Predictions of a model fitted to DFT for materials that may not exist

Ir(001) bonded to TeO2(100) by ML-r²SCAN+rVV10 with HSE06 band edges → electron barrier 2.35 eV
monolayer PtS2 on NbSe2 by ML-r²SCAN+rVV10 with HSE06 band edges (remark: this method failed a lab check) → electron barrier 1.40 eV
hexagonal YbSi2(11-20)/SiC(110) (F-43m) by ML-r²SCAN+rVV10 with HSE06 band edges (remark: this method failed a lab check) → electron barrier 0.61 eV
CaSi(BO3)2 [R-3], Mn on Ca's site, in the growth that favours it most by ML-r²SCAN with HSE06 band edges (remark: further charges may be stable) → formation energy with Fermi level in mid gap 0.67 eV
amorphous ZrAuCu (atomic ratio Zr:Au:Cu = 66:28:6) by ML-r²SCAN (remark: a learned potential made the glass; the modulus is about 15% above a fully relaxed glass's) → Young's modulus 75 GPa
amorphous Al21.6Si17.7O46.8N14 by ML-r²SCAN (remark: a learned potential made the glass) → formation energy -2.53 eV/atom
cubic HfN(100)/RuLa2(101) (Fddd) by ML-r²SCAN+rVV10 with HSE06 band edges (remark: this method failed a lab check) → electron barrier 0.26 eV
Mn3InSbTe5 (01-12) [P-3m1] by ML-RPBE → surface energy 0.09 J/m²
a-SiO2/(C,W)O_x/a-HfO2 (interlayer with C:W = 50:50 and 10.9×10¹⁴ cations cm⁻²) by ML-r²SCAN (remark: a learned potential made the glass; this method failed a lab check; the HfO2 is largely crystalline) → threshold shift -0.342 V
amorphous Mo82Sr18 oxide by ML-r²SCAN with HSE06's shift (remark: a learned potential made the glass; this method failed a lab check) → predicted Tauc gap 4.10 eV
UW5O16 [P2] by ML-HSE06 → electronic permittivity 6.41
LaTh4N5 [I4/m], neutral N-site vacancy, N-rich by ML-r²SCAN → formation energy 4.22 eV
neodymium aluminum oxide (1 0 1) [Pnma], from the bulk band edges by ML-HSE06 (remark: 4f levels left out) → ionization potential 6.89 eV
amorphous Al21.6Si12.1Y9.5O28.4N28.4 by ML-r²SCAN+rVV10 (remark: a learned potential made the glass) → formation energy -2.31 eV/atom
TcCuAl2 [Fm-3m] by ML-r²SCAN → predicted band gap 0.00 eV
W5Si3 on BeTe(110) by ML-r²SCAN → interface energy 1.81 J/m²
elemental nitrogen [Fd-3m] by ML-r²SCAN (remark: without LO-TO splitting) → highest zone-center phonon frequency 2261 cm⁻¹
LiMnVO4 [Cmcm] by ML-HSE06 → electronic permittivity 3.96
Er7Ni2Te2 [Imm2], neutral Te-site vacancy, Te-rich by ML-r²SCAN+rVV10 → formation energy 4.19 eV
Ba2SrGe [Cmcm], (130) surface by an ML model of the study of adsorption in HSE06 (starting from r²SCAN's structures) → adsorption energy of H by HSE06 -0.76 eV
hexagonal GdInO3(10-10)/hexagonal BaNiO3(10-10) heterointerface by ML-r²SCAN+rVV10 with HSE06 band edges (remark: 4f levels left out) → valence offset (film less substrate) 0.54 eV
Co(0001) bonded to Zr-terminated Zr2SnC(0001) by ML-r²SCAN+rVV10 (remark: this method failed a lab check) → work of separation 4.47 J/m²
MgWCoAl [F-43m] by ML-r²SCAN, quasi-harmonic to first order → mean linear thermal expansion at 300 K by r2SCAN 9.3 10⁻⁶/K
manganese(IV) selenite [P2_1/c], vanadium substitutional on Mn by ML-HSE06 (remark: further charges may be stable) → transition level above valence band (+1/0) 1.10 eV
ZrAs [Fm-3m], (110) surface by an ML model of the study of adsorption in HSE06+D4 (starting from r²SCAN's structures) → adsorption energy of CO by HSE06+D4 -1.49 eV
Tl(0001) bonded to Zr-terminated SrZrO3(101) by ML-r²SCAN+rVV10 with HSE06 band edges → electron barrier 1.77 eV
Cu(001) on VC(110) (rock salt structure) by ML-r²SCAN+rVV10 (remark: this method failed a lab check) → work of separation 3.65 J/m²
Dy3CuGeS7 [P6_3], evaluated at temperature T = 300 K by ML-r²SCAN → isotopically pure lattice thermal conductivity 1.88 W/(m K)
In0.5625Al0.25Ga0.1875As/Al0.0625Ga0.9375Sb heterojunction, coherently strained to (001)-oriented GaAs by ML-HSE06 + SOC (remark: this method failed a lab check) → electron barrier from the first layer into the second 0.34 eV
Ra17Ca9YbO27 [Cm] by ML-PBE0 → predicted band gap 1.70 eV
In0.25Ga0.75N/Al0.625Ga0.375N heterojunction, coherently strained to (0001)-oriented GaN by ML-HSE06 + SOC (remark: this method failed a lab check) → hole barrier from the first layer into the second 0.66 eV
Fe3Si2Al [Cmmm] by ML-r²SCAN → plasma frequency 4.48 eV